Task: estimate the ML-r2SCAN result for a neutral gallium monovacancy in tetragonal Cu₃GaY₄ [P4/mmm, tetragonal] (Ga-rich).
Answer: formation energy 1.91 eV